Estimates for ideal, clean interfaces

Compound & Functional & Remark & Work of separation [J/m²] \\
\hline
P63/mmc Mg(0001) on P63/m Ba4Ta2O9(0001) & estimated r2SCAN+rVV10 & this method failed a lab check: work of separation & 0.3 \\
tetragonal ZnF2(100) deposited on cubic BP(110) & estimated r2SCAN+rVV10 & - & 2.6 \\
rhombohedral Ti5Al2C3(0001) deposited on orthorhombic PtF4(010) & estimated r2SCAN+rVV10 & this method failed a lab check: work of separation & 7.1 \\
Fm-3m YH2(111) on P-4m2 InGaSb2(100) [zincblende (110)] & estimated r2SCAN+rVV10 & this method failed a lab check: work of separation & 1.2 \\
P4/mmm MnIr(112) on R-3 Y6WO12(10-11) & estimated r2SCAN+rVV10 & this method failed a lab check: work of separation & 1.9 \\
tetragonal CuAu(001) deposited on cubic YPt3(100) & estimated r2SCAN+rVV10 & - & 4.7 \\
tetragonal TiAl(001) deposited on orthorhombic RbO(013) & estimated r2SCAN+rVV10 & this method failed a lab check: work of separation & 0.4 \\
face-centered cubic Rh(110) deposited on Mn5Si3-type Y5Si3(0001) & estimated r2SCAN+rVV10 & - & 4.4 \\
hexagonal Hf2S(10-12) deposited on pyrite-type PdSb2(100) & estimated r2SCAN+rVV10 & - & 2.6 \\
P-421c Pd4S(001) on P63/mmc Ti(0001) & estimated r2SCAN+rVV10 & - & 5.2 \\
hexagonal WB2(0001) deposited on cubic ScSe(100) & estimated r2SCAN+rVV10 & - & 2.5 \\
Fd-3m Mg2GeO4(111) on R-3 CaPtF6(01-12) & estimated r2SCAN+rVV10 & - & 1.4 \\